ML estimates for materials that may not exist (not first-principles results)

Within ML-r2SCAN, Ta2Ag6Ge9Os6 (space group R-3) is found to have a second-order elastic constant C12 of 116 GPa.

NbV5Mn4 (space group P4/mmm) was studied in ML-r2SCAN, where its second-order elastic constant C12 equals 39 GPa.